Estimated by a model fitted to DFT

* TaRu (101) [P4/mmm]/Nb<sub>2</sub>Se (100) [C2/m]: ML-r2SCAN+rVV10 W<sub>sep</sub> 2.88 J/m2
* Ag (111) [Fm-3m]/CaHCl (001) [P4/nmm]: ML-r2SCAN+rVV10 (remark: this method failed a lab check: work of separation) W<sub>sep</sub> 0.37 J/m2
* Pd<sub>2</sub>B (010) [Pnnm]/Sr<sub>3</sub>As<sub>4</sub> (010) [Fdd2]: ML-r2SCAN+rVV10 (remark: this method failed a lab check: work of separation) W<sub>sep</sub> 1.42 J/m2
* CeO<sub>2</sub> (110) [Fm-3m]/CuBr (110) [F-43m]: ML-r2SCAN+rVV10 W<sub>sep</sub> 1.04 J/m2
* Pm-3m TiTc(111) on P-3m1 CaI2(0001): ML-r2SCAN+rVV10 (remark: this method failed a lab check: work of separation) W<sub>sep</sub> 0.52 J/m2
* P42/mnm MoO2(100) on Ima2 Ca2Al2O5(010): ML-r2SCAN+rVV10 (remark: this method failed a lab check: work of separation) W<sub>sep</sub> 1.69 J/m2
* K<sub>2</sub>O (111) [Fm-3m]/Ba<sub>2</sub>Bi<sub>2</sub>O<sub>5</sub> (10-1) [P2<sub>1</sub>/c]: ML-r2SCAN+rVV10 W<sub>sep</sub> 0.58 J/m2
* TaSi<sub>2</sub> (10-10) [P6<sub>4</sub>22]/Ti<sub>5</sub>Al<sub>2</sub>C<sub>3</sub> (0001) [R-3m]: ML-r2SCAN+rVV10 W<sub>sep</sub> 4.1 J/m2
* TaGe<sub>2</sub> (10-11) [P6<sub>2</sub>22]/CoGe (110) [C2/m]: ML-r2SCAN+rVV10 W<sub>sep</sub> 3.07 J/m2
* Cu<sub>3</sub>Au (111)/C-ended Ti<sub>3</sub>AlC (111) stack: ML-r2SCAN+rVV10 (remark: this method has passed no lab check, and failed one on pairs that react) W<sub>sep</sub> 3.04 J/m2
* W (110) [Im-3m]/TlF (100) [Pbcm]: ML-r2SCAN+rVV10 (remark: this method failed a lab check: work of separation) W<sub>sep</sub> 0.66 J/m2
* W<sub>2</sub>C (010) [Pbcn]/CuSe<sub>2</sub> (010) [Pnnm]: ML-r2SCAN+rVV10 W<sub>sep</sub> 2.71 J/m2
* Cmcm Fe3Al2Si4(010) on F-43m BN(110): ML-r2SCAN+rVV10 (remark: this method failed a lab check: work of separation) W<sub>sep</sub> 2.12 J/m2
* Cmcm ScSi(010) on P-3m1 Hf2N2S(01-11): ML-r2SCAN+rVV10 (remark: this method failed a lab check: work of separation) W<sub>sep</sub> 1.24 J/m2
* Au (111)/LaGaO<sub>3</sub> (100) stack: ML-r2SCAN+rVV10 (remark: this method failed a lab check: a work of adhesion's change between two substrates) W<sub>sep</sub> 0.83 J/m2
* HfSi (001) [Pnma]/Li (110) [Im-3m]: ML-r2SCAN+rVV10 W<sub>sep</sub> 1.83 J/m2